compound  space group  theory  hole eff. mass [mₑ]
C$_{2}$H$_{4}$LiO$_{5}$P  P2$_{1}$/c, No. 14  ML-r²SCAN+rVV10  14
K$_{6}$H$_{4}$Se  Cmcm, No. 63  ML-r²SCAN+rVV10  6
SrAlSi$_{5}$O$_{2}$P$_{7}$  P1, No. 1  ML-r²SCAN  1.1
CdZnSeS  R3m  ML-r²SCAN  0.7
Ra$_{3}$Al$_{2}$SeO$_{8}$F$_{2}$  P-1, No. 2  ML-r²SCAN  5
HeLu2Hf2O7  Fd-3m  ML-r²SCAN  1.9
ordered Sr$_{0.5}$Ca$_{0.5}$Y$_{2}$RuO$_{6}$  P2$_{1}$, No. 4  ML-r²SCAN+U  9
Cs5Mg3Sc5Cd2Te15  P2  ML-r²SCAN+rVV10  0.7